Learned estimates of DFT results for materials that may not exist

Formula	Space group	System	Functional	Remark	Result
Tl$_4$GeCS$_6$	P-1	(100) surface plane	ML-r2SCAN+rVV10	-	ionization potential (IP) 5.18 eV
amorphous Hf82B18 oxide	-	-	ML-r2SCAN+rVV10	a learned potential made the glass	Young's modulus of elasticity 138 GPa
Cd(0001) on GeO2(101) (rutile structure)	-	-	ML-r2SCAN+rVV10	this method failed a lab check	interfacial work of separation 0.85 J/m2
BiInO3/PbSnO3 on PrScO3(001)	-	-	an ML model of a dielectric-dependent hybrid + spin-orbit coupling	this method failed a lab check	VBM of the first layer relative to the second layer 0.21 eV
LaAl7N8	Cm	Al and La on each other's sites, charge: 0	ML-r²SCAN	-	formation energy of a pair of neighbouring anti-site defects -0.69 eV
a-SiO$_2$/a-HfO$_2$ heterostructure with a ternary oxide interlayer of 75 cation% Mn and 25 cation% P	-	-	ML-r²SCAN	a learned potential made the glass; this method failed a lab check; the HfO2 is largely crystalline	ΔV$_{th}$ -0.363 V
Sr3SbN	P63/mmc	-	ML-r2SCAN+rVV10	-	bulk elastic modulus 42.6 GPa
Os(0001) on Mo-ended MoB2(0001) (rhombohedral MoB2 structure)	-	-	ML-r2SCAN+rVV10	this method failed a lab check	interfacial work of separation 5.97 J/m2
MgPdTeO$_6$	P321	-	ML-r²SCAN	-	low-frequency dielectric constant 10.9
La$_7$Ta$_3$O$_{15}$	P1	-	ML-r²SCAN	-	effective mass of electrons 3.9 m₀
ScCu$_{24}$Ir$_7$	Fm-3m	(100) surface plane	ML-r²SCAN	-	surface energy γ 1.89 J/m2
Ag$_4$FeO$_3$	Cc	-	ML-r2SCAN+U	without LO-TO splitting	highest optical phonon frequency at Γ 601 cm-1
Ba16CuSi7O32	P1	-	ML-r²SCAN	-	elastic shear modulus 33.7 GPa
CdZnGe$_2$AsP$_3$	P1	-	ML-r²SCAN	-	low-frequency dielectric constant 13.3
Y$_3$FeCo$_3$SiNi	P2$_1$/m	-	ML-GGA-PBEsol	-	electron-phonon resistivity at 300 K 97 micro-ohm cm
hexagonal CrSb(10-10)/cubic TaN(100) interface, coincidence cell 2	-	-	ML-r2SCAN+rVV10	this method failed a lab check	interfacial work of separation 1.49 J/m2
amorphous Fe53P18Zr17C12	-	-	ML-r²SCAN	a learned potential made the glass	ρ 6.70 g cm⁻³
Zr2Zn7Ag8Pd	R3m	-	ML-r²SCAN	-	formation energy from the elements -0.12 eV atom⁻¹
amorphous Sc43Hf35Zr22 oxynitride with 11% N	-	-	ML-r2SCAN with HSE06's shift	a learned potential made the glass; this method failed a lab check	predicted Tauc gap 4.10 eV
CaGe2As2	Pna21	O on As's site, in the growth that favours it most	ML-r2SCAN+rVV10 with HSE06 band edges	further charges may be stable	defect formation energy at mid-gap 1.97 eV
La$_3$Ti$_2$N$_5$	I4/mmm	neutral V$_{\mathrm{N}}$ center, in the nitrogen-rich limit	ML-r²SCAN	-	energy of formation 3.22 eV
melt-quenched amorphous In–Sn–Ga–O (30.1 at.% In, 7.3 at.% Sn, 1.2 at.% Ga and 61.5 at.% O)	-	-	ML-r2SCAN+rVV10	a learned potential made the glass	ρ 6.80 g cm⁻³
Ia-3 Lu2O3(110) on P63/m Si3N4(10-10)	-	-	ML-r2SCAN+rVV10	this method failed a lab check	interfacial work of separation 2.83 J/m2
Bi$_2$InO$_5$	Pnma	(101) surface plane	ML-RPBE	-	O adsorption energy (RPBE) 2.54 eV